ML-r2SCAN shifted to the HSE06 gap predicts that RbNa11Ga3P9 [P1] has a long-wavelength refractive index of 2.56. ML-r2SCAN+rVV10 shifted to the HSE06 gap gives triclinic B15H18Mg2O2S [P-1, no. 2] a long-wavelength refractive index of 1.74. ML-r2SCAN shifted to the HSE06 gap gives Ba3VPd3F15 [P21/c] a long-wavelength refractive index of 1.69. ML-r2SCAN+rVV10 shifted to the HSE06 gap gives orthorhombic N2H8MoO4 [Pnma, no. 62] a long-wavelength refractive index of 1.75. ML-r2SCAN shifted to the HSE06 gap gives tetragonal FeCsFr2BrF9 [P4/mmm, no. 123] a long-wavelength refractive index of 1.567. ML-r2SCAN+U+rVV10 shifted to the HSE06 gap predicts that triclinic Ni12H22Br2CoN2O12 [P-1, no. 2] has a long-wavelength refractive index of 1.84. ML-r2SCAN+U shifted to the HSE06 gap predicts that beta-Co2SiO4 has a long-wavelength refractive index of 1.89. ML-r2SCAN shifted to the HSE06 gap predicts that Cd3(VO4)2 [P31m] has a long-wavelength refractive index of 2.06. ML-r2SCAN shifted to the HSE06 gap gives rhombohedral HfNF [R-3m, no. 166] a long-wavelength refractive index of 2.22. ML-r2SCAN+rVV10 shifted to the HSE06 gap predicts that orthorhombic C6H4Y4O2Cu [P212121, no. 19] has a long-wavelength refractive index of 2.35. ML-r2SCAN+U shifted to the HSE06 gap gives cubic Y2BaO4 [Fd-3m, no. 227] a long-wavelength refractive index of 1.88. ML-r2SCAN shifted to the HSE06 gap gives trigonal V2CuNiO7 [P-3, no. 147] a long-wavelength refractive index of 2.17. ML-r2SCAN shifted to the HSE06 gap gives rhombohedral TiAl2NiO6 [R3, no. 146] a long-wavelength refractive index of 2.02. ML-r2SCAN+rVV10 shifted to the HSE06 gap predicts that monoclinic MoRbKSe4 [P21/m, no. 11] has a long-wavelength refractive index of 2.51. ML-r2SCAN shifted to the HSE06 gap predicts that orthorhombic ReGaLi2N4 [Pmn21, no. 31] has a long-wavelength refractive index of 2.40. ML-r2SCAN+rVV10 shifted to the HSE06 gap predicts that Ge4H8Br2NpO3 [C2/c] has a long-wavelength refractive index of 1.97. ML-r2SCAN+rVV10 shifted to the HSE06 gap gives monoclinic HgUO8Te2 [C2/m, no. 12] a long-wavelength refractive index of 2.03. ML-r2SCAN+rVV10 shifted to the HSE06 gap predicts that CdSe [F-43m] has a long-wavelength refractive index of 2.48. ML-r2SCAN+rVV10 shifted to the HSE06 gap predicts that InUH2Cl8 [P-1] has a long-wavelength refractive index of 1.77. ML-r2SCAN shifted to the HSE06 gap predicts that orthorhombic NpH3 [Cmc21, no. 36] has a long-wavelength refractive index of 2.91. ML-r2SCAN shifted to the HSE06 gap gives orthorhombic InKH2 [Cmcm, no. 63] a long-wavelength refractive index of 2.45. ML-r2SCAN shifted to the HSE06 gap+SOC predicts that orthorhombic TlCs2I3 [Immm, no. 71] has a long-wavelength refractive index of 1.89. ML-r2SCAN+rVV10 shifted to the HSE06 gap gives monoclinic B7H9CuBrN [C2/c, no. 15] a long-wavelength refractive index of 1.83. ML-r2SCAN shifted to the HSE06 gap+SOC predicts that K2Pb2O3 [I213] has a long-wavelength refractive index of 2.18. ML-r2SCAN+rVV10 shifted to the HSE06 gap predicts that triclinic CuC2Se2O6F6 [P-1, no. 2] has a long-wavelength refractive index of 1.64. ML-r2SCAN+rVV10 shifted to the HSE06 gap predicts that tetragonal HgRb2SiS4 [I-42m, no. 121] has a long-wavelength refractive index of 2.15. ML-r2SCAN+U+rVV10 shifted to the HSE06 gap gives monoclinic Mn3PdCl8 [C2/m, no. 12] a long-wavelength refractive index of 1.96. ML-r2SCAN+U shifted to the HSE06 gap gives monoclinic GaTiLa2O6 [P21/c, no. 14] a long-wavelength refractive index of 2.13. ML-r2SCAN shifted to the HSE06 gap predicts that cubic GaZnLaGeF10 [Fm-3m, no. 225] has a long-wavelength refractive index of 1.522. ML-r2SCAN+rVV10 shifted to the HSE06 gap predicts that orthorhombic Pd3CeKBr17 [Iba2, no. 45] has a long-wavelength refractive index of 2.49. ML-r2SCAN+U shifted to the HSE06 gap gives orthorhombic PuCa2O4 [Pbam, no. 55] a long-wavelength refractive index of 1.92. ML-r2SCAN+rVV10 shifted to the HSE06 gap predicts that Cs3AsBr6 [P42/m] has a long-wavelength refractive index of 1.97.